# Output of a DFT surrogate for real and hypothetical materials (not simulated directly)

| Formula | Symmetry | Case | Method | Result |
|---|---|---|---|---|
| Rh3RuPd4 | P4mm, #99 | - | ML-r2SCAN meta-GGA | degree of transport spin polarisation -5 % |
| Ti3W4Si | R-3m | - | ML-r2SCAN meta-GGA | Poisson's ratio 0.33 |
| Ba6CaZr(BO3)6 | P21, #4 | at T = 300 K | ML-r2SCAN meta-GGA | percentage contribution of four-phonon processes to the scattering of heat-carrying phonons 12 |
| fcc Cu(111)/cubic SrMg(100) interface | - | - | ML-r2SCAN+rVV10 | ΔΦ (film relative to the substrate) 1.5 eV |
| BaRh2Si2 | P21/c | - | ML-r2SCAN meta-GGA | lightness in the CIE L*a*b* color space 73 |
| Zn2Au4Sn | C2/m | - | ML-r2SCAN meta-GGA | opaque-surface solar absorptance α_sol 21 % |
| Ca2CrVN7 | Cm | - | ML-r2SCAN+U and HSE06 | maximum IR mode intensity 3600 km/mol |
| InGaAs (In content 12.5%)/In0.25Al0.375Ga0.375As0.75P0.25 heterojunction, coherently strained to (001)-oriented Al0.0625Ga0.9375As | - | - | ML-HSE06 + spin-orbit coupling | estimated band gap Eg of the first layer 1.1 eV |
| VWSi | Pnma, #62 | - | ML-r2SCAN meta-GGA | transverse elastic wave velocity vt 3.3 km/s |
| Cr2Cu2Mo2P3 | Cmce | - | ML-r2SCAN meta-GGA | energetic preference for ferromagnetism over the lowest-lying alternative ordering -90 meV per magnetic atom |
| Ra2PrCu2F11 | P32, #145 | - | ML-r2SCAN meta-GGA | hole density-of-states effective mass 20 m₀ |
| C16H18Cl2Se2OZn | P-1, #2 | - | ML-r2SCAN+rVV10 | density 1.9 g/cc |
| LaCrInS3 | Pnma, #62 | - | ML-r2SCAN shifted to the HSE06 gap | estimated offset of the absorption onset above the band gap 0.16 eV |
| Y8IrAs2 | C2/m, #12 | - | ML-r2SCAN meta-GGA | degree of transport spin polarisation 8 % |
| C6H6NO6P | P21, #4 | - | ML-r2SCAN+rVV10 | density-of-states mass of conduction electrons 8 m₀ |
| AlH9C7N4Cl4 | P21 | - | ML-r2SCAN + spin-orbit coupling | spin-splitting coefficient αCB 0.059 eV Å |
| Li3ReN3 | P21/c, #14 | at T = 300 K | ML-r2SCAN meta-GGA | median phonon MFP for thermal transport 56 nm |
| Y4InGa3IrAu2 | R-3 | - | ML-r2SCAN meta-GGA | mean vibrational frequency 122 cm-1 |
| Ba2CaIrO6 | Fm-3m, #225 | - | ML-r2SCAN meta-GGA | phonon free energy Fph(200 K) 39 meV atom⁻¹ |
| SrY2Si6 | P6/mmm, #191 | - | ML-r2SCAN meta-GGA | imaginary part of the interband dielectric function at 0.5 eV 81 |
| BaCa5Se6 | C2/m, #12 | - | ML-r2SCAN+rVV10 and r2SCAN | binding energy of the hole polaron 58 meV |
| La4AsO3 | Pm-3m, #221 | - | ML-r2SCAN+rVV10 | imaginary part of the interband dielectric function at 2 eV 2.3 |
| HoTeO3(NO3) | Cmce, #64 | - | ML-r2SCAN and r2SCAN+rVV10 | sub-gap reflectivity R 0.09 |
| Zn3MnO4 | P-4m2, #115 | - | ML-r2SCAN meta-GGA | net spin moment 0.00 μ_B/atom |